Machine-learning estimates, not calculations

{"formula": "diamond cubic Si", "case": "nearest-neighbor Na_i–Si_i pair", "xc": "estimated HSE06", "binding energy of the complex (isolated defects minus complex) for Na_i^1+ + Si_i^0 → (Na_i-Si_i)^1+ [eV]": 0.56}
{"formula": "monoclinic HfO2", "sg": "P21/c, No. 14", "case": "nearest-neighbor Li_Hf–Vac_O pair", "xc": "ML-HSE06", "binding energy of the complex (isolated defects minus complex) for Li_Hf^1- + Vac_O^2+ → (Li_Hf-Vac_O)^1+ [eV]": 1.75}
{"formula": "wurtzite ZnO", "sg": "P63mc, No. 186", "case": "Fe diffusing interstitially, +2 charge state", "xc": "ML-predicted HSE06", "migration barrier [eV]": 1.01}
{"formula": "bixbyite In2O3", "sg": "Ia-3, No. 206", "case": "nearest-neighbor Ga_In–N_i pair", "xc": "ML-estimated HSE06", "remark": "shallow levels aren't counted", "(1+/0) level relative to the valence band maximum [eV]": 2.12}
{"formula": "zinc-blende GaAs", "case": "nearest-neighbor Ti_Ga–Vac_As pair", "xc": "ML-HSE06", "binding energy of the complex (isolated defects minus complex) for neutral defects [eV]": 0.99}
{"formula": "4H-SiC", "sg": "P63mc, No. 186", "case": "Mn diffusing interstitially, +1 charge state", "xc": "ML-estimated HSE06", "migration barrier [eV]": 3.38}
{"formula": "monoclinic Ga2O3", "case": "nearest-neighbor Y_Ga–Zn_Ga pair", "xc": "surrogate HSE06", "remark": "shallow levels aren't counted", "(1+/0) level's depth below the conduction band minimum [eV]": 3.51}
{"formula": "beta-Si3N4", "case": "nearest-neighbor In_Si–P_Si pair", "xc": "ML-predicted HSE06", "binding energy of the complex (isolated defects minus complex) for Fermi level at the conduction band minimum [eV]": -1.21}
{"formula": "zinc-blende CdTe", "sg": "F-43m, No. 216", "case": "nearest-neighbor Ge_Cd–Cu_i pair", "xc": "ML-HSE06", "binding energy of the complex (isolated defects minus complex) for Ge_Cd^2+ + Cu_i^1+ → (Ge_Cd-Cu_i)^3+ [eV]": -0.57}
{"formula": "ZnTe", "sg": "F-43m", "case": "Sn on Zn's site next to interstitial Cl", "xc": "estimated HSE06", "remark": "shallow levels aren't counted", "(1+/1-) level relative to the valence band maximum [eV]": 1.27}
{"formula": "C", "sg": "Fd-3m", "case": "Be migration by the interstitial mechanism, diamond-cubic, charge +2", "xc": "surrogate r²SCAN", "migration barrier [eV]": 1.21}
{"formula": "zinc-blende ZnSe", "case": "nearest-neighbor S_Se–O_i pair", "xc": "ML-predicted HSE06", "remark": "shallow levels aren't counted", "(1+/0) level relative to the valence band maximum [eV]": 0.01}
{"formula": "cubic Sc2O3", "case": "nearest-neighbor Vac_Sc–K_i pair", "xc": "surrogate HSE06", "binding energy of the complex (isolated defects minus complex) for Vac_Sc^0 + K_i^1+ → (Vac_Sc-K_i)^1+ [eV]": 1.52}
{"formula": "ordered Hf0.5Zr0.5O2", "sg": "Pc, No. 7", "case": "nearest-neighbor Cu_Hf–Ti_Hf pair, ordered alloy", "xc": "ML-predicted HSE06", "remark": "shallow levels aren't counted", "(3-/4-) level relative to the valence band maximum [eV]": 4.26}
{"formula": "BeO", "sg": "P63mc", "case": "vanadium migration by the interstitial mechanism, wurtzite, charge +3", "xc": "ML-estimated r²SCAN", "migration barrier [eV]": 2.02}
{"formula": "wurtzite AlN", "sg": "P63mc", "case": "W on Al's site next to interstitial Be", "xc": "estimated HSE06", "binding energy of the complex (isolated defects minus complex) for W_Al^2+ + Be_i^2+ → (W_Al-Be_i)^4+ [eV]": -1.78}
{"formula": "zinc-blende GaP", "case": "nearest-neighbor Vac_P–Na_i pair", "xc": "ML-estimated HSE06", "binding energy of the complex (isolated defects minus complex) for Fermi level at the valence band maximum [eV]": -0.15}
{"formula": "α-Al2O3", "sg": "R-3c, No. 167", "case": "nearest-neighbor C_O–Nb_Al pair", "xc": "ML-HSE06", "remark": "shallow levels aren't counted", "(5+/4+) level relative to the valence band maximum [eV]": 1.33}
{"formula": "monoclinic ZrO2", "sg": "P21/c, No. 14", "case": "nearest-neighbor F_O–C_i pair", "xc": "ML-HSE06", "remark": "shallow levels aren't counted", "(1+/1-) level relative to the valence band maximum [eV]": 3.3}
{"formula": "h-BN", "sg": "P63/mmc", "case": "Cl on N's site next to Li on B's site", "xc": "ML-predicted HSE06", "binding energy of the complex (isolated defects minus complex) for Cl_N^2+ + Li_B^1- → (Cl_N-Li_B)^1+ [eV]": 4.42}
{"formula": "rhombohedral LiTaO3", "sg": "R3c, No. 161", "case": "As diffusing interstitially, -1 charge state", "xc": "ML-predicted r²SCAN", "migration barrier [eV]": 0.71}
{"formula": "InGaZnO4", "sg": "P2/m", "case": "Li on Ga's site next to Nb on Zn's site, an ordered alloy", "xc": "ML-estimated HSE06", "binding energy of the complex (isolated defects minus complex) for Li_Ga^2- + Nb_Zn^2+ → (Li_Ga-Nb_Zn)^0 [eV]": 1.63}
{"formula": "HfSiO4", "sg": "I41/amd", "case": "Mg on Hf's site next to Sn on Hf's site", "xc": "ML-predicted HSE06", "remark": "shallow levels aren't counted", "(1-/2-) level relative to the valence band maximum [eV]": 1.05}
{"formula": "molybdenite (MoS2)", "sg": "P63/mmc, No. 194", "case": "nearest-neighbor Vac_Mo–Cr_i pair", "xc": "ML-predicted HSE06", "remark": "shallow levels aren't counted", "(0/1-) level relative to the valence band maximum [eV]": 0.51}
{"formula": "wurtzite GaN", "sg": "P63mc, No. 186", "case": "nearest-neighbor Y_Ga–Ga_i pair", "xc": "surrogate HSE06", "binding energy of the complex (isolated defects minus complex) for Fermi level at the valence band maximum [eV]": 1}
{"formula": "quartz (SiO2)", "sg": "P3221, No. 154", "case": "nearest-neighbor Ge_Si–P_O pair", "xc": "ML-estimated HSE06", "binding energy of the complex (isolated defects minus complex) for neutral defects [eV]": 0.8}
{"formula": "TaN", "sg": "P-6m2", "case": "Cl migration by the vacancy mechanism, WC-type, on Ta's site, paired with a vacancy of Ta", "xc": "ML-r²SCAN", "migration barrier [eV]": 3.76}
{"formula": "zinc-blende Si0.5Ge0.5", "case": "nearest-neighbor C_Si–Li_i pair, ordered alloy", "xc": "ML-HSE06", "remark": "shallow levels aren't counted", "(1+/1-) level relative to the valence band maximum [eV]": 1.09}
{"formula": "diamond-cubic Ge", "sg": "Fd-3m, No. 227", "case": "nearest-neighbor La_Ge–F_i pair", "xc": "ML-predicted HSE06", "remark": "shallow levels aren't counted", "(0/1-) level relative to the valence band maximum [eV]": 0.55}
{"formula": "rutile SnO2", "sg": "P42/mnm, No. 136", "case": "Pd diffusing interstitially, neutral", "xc": "ML-predicted r²SCAN", "migration barrier [eV]": 0.37}